Values estimated by a neural network for known or invented materials

According to ML-r2SCAN meta-GGA, Ho2LuMg15CoNi2 (Pm) has a vibrational free energy (200 K) of 10 meV/atom.